Estimates, from a fitted model

ML-estimated thermal conductivity [W/(m K)]:
S5TiY2: 1.59
Cd0.81Zn0.19Te: 2.39
Y0.07In0.93N: 22.9
OF2: 2.06
KLaZr2S6: 1.41
BaCd5Ru3Se12: 0.80
Mg3Mo2S5Se2: 2.56
Rb3BaSbH2S6: 0.55
Ni0.05Pb0.95S: 1.26
SrMg(CO3)2: 3.14
CdSiTe4Ag2: 0.57
Fe7Sb10Cl8S18: 1.10
Ce3ZrS8 (Fm-3m): 1.29
Ba4Al6O12Te: 2.42
Mg0.17Al0.83N: 17.7
CoHfO: 11.8
LaZn6Si3P9: 3.43
Cs2Al4O7 (P-1): 2.28
Mg0.8Zn0.2Te (F-43m): 3.86
Cs6GeAs2Se10: 0.452
Cs2IrSeCl9: 0.54
Zn2CeSb2: 2.92
AgH: 3.47
Sb2.69In1.31S6: 1.00